Approximate values: calculated results with some random noise added.

For Sn on Zn's site next to Sn on Zn's site in wurtzite ZnO (P63mc) (remark: Sn_Zn–Sn_Zn(+4) may not be converged), the approximate r2SCAN meta-GGA transition level above valence band (+4/+2) is about 1.28 eV.
What does approximate HSE06 hybrid DFT give for the binding energy (positive if they attract) (between neutral defects) of a scandium–beryllium defect pair (ScAl–BeAl) in AlN? about 0.0 eV.
Entry for Ga on As's site next to N on As's site in zinc-blende GaAs (F-43m) (remark: at or just beyond a band edge in HSE06): approximate HSE06 hybrid DFT transition level above valence band (+2/+1) = -0.22 eV.
The approximate HSE06 hybrid DFT number for the segregation energy (from the interior of Si0.5Ge0.5) of sulfur substituted for germanium or silicon at the interface of Si₀.₅Ge₀.₅ grown on Si(001) (at a coverage of 1.69 × 10¹⁴ atoms cm⁻²) (remark: the alloy is an ordered stand-in) is about -0.04 eV.
For Si on Al's site next to Zn on Al's site in α-Al2O3 (R-3c) (remark: some electrons of Si_Al–Zn_Al(-4) may be the host's own; Si_Al–Zn_Al(-4) may not be converged), the transition level above valence band (-2/-4) at the approximate HSE06 hybrid DFT level of theory is about 8.48 eV.
Density functional theory with approximate r2SCAN meta-GGA puts the segregation energy (from the interior of Si) for the Ge/Si(110) heterostructure with an interfacial Ge or Si atom replaced by Tl (at a coverage of 0.8 × 10¹⁴ atoms cm⁻²) at -0.3 eV.
For Fe_Al, Fe_Ga or Fe_In at the In₀.₅Al₀.₅As/In₀.₅Ga₀.₅As(001) interface (at a coverage of 1.44 × 10¹⁴ atoms cm⁻²), the segregation energy (from the interior of In0.5Al0.5As) expected from approximate HSE06 hybrid DFT is about -0.01 eV.
Based on approximate HSE06 hybrid DFT, the binding energy (positive if they attract) (between neutral defects) for Al on Si's site next to interstitial Cr in diamond cubic Si (Fd-3m) is estimated at 1.8 eV.
The predicted lowest energy found relative to the nearest pair (charge 0, 4.34 Å apart) for a fluorine–aluminum defect pair (FO–AlSi) in zircon-type HfSiO₄, using approximate r2SCAN meta-GGA, is 0.87 eV.
What does approximate HSE06 hybrid DFT give for the transition level below conduction band (-2/-3) of a vacancy–nitrogen defect pair (VW–NSe) in 2H-WSe₂? about 0.13 eV.
In this work, the hole barrier from the first layer into the second for β-Al0.5Ga1.5O3/β-Al1.25In0.25Ga0.5O3 on β-Ga2O3(001) (remark: this method failed a lab check: barrier for holes) at the approximate dielectric-dependent hybrid + spin-orbit coupling level is 0.42 eV.
We report the approximate HSE06 hybrid DFT transition level below conduction band (-1/-2) for a beryllium–beryllium defect pair (BeB–BeB) in hexagonal BN as 2.8 eV.
The table lists the approximate r2SCAN+rVV10 work of separation for magnesium aluminate (110) (Fd3̄m) deposited on tin dioxide (100) (P4₂/mnm) as about 1.85 J/m².
The binding energy (positive if they attract) (Fermi level at mid-gap) that approximate HSE06 hybrid DFT assigns to a magnesium–germanium defect pair (MgC–GeC) in C (Fd3̄m, cubic) is 2.5 eV.
The short answer is that the approximate HSE06 (VASP, unrelaxed) shift of the electron barrier for the As-on-Ge defect in atomic layer 4 (site 3, next to 1 Ge and 3 Si atoms) of the Si₀.₅Ge₀.₅/amorphous Ti₀.₅₀(Si,Ge)0.50 junction, sample 6 is -0.77 eV.
Result for iridium-vacancy-assisted migration of iridium-site tantalum in Ir, approximate r2SCAN meta-GGA level, vacancy formation energy: 1.55 eV.
Method: approximate r2SCAN meta-GGA; property: segregation energy (from the interior of GaAs); structure: the Bi-on-As or Bi-on-P substitutional defect at the interface of In₀.₅Ga₀.₅P on (001) GaAs (at a coverage of 0.78 × 10¹⁴ atoms cm⁻²); value: 0.01 eV.
When Ca on Zr's site in monoclinic ZrO2 (P21/c) (remark: the host may rearrange around Ca_Zr(0)) is treated with approximate HSE06 hybrid DFT, the metastable transition level above valence band (0/-1) is about 1.5 eV.
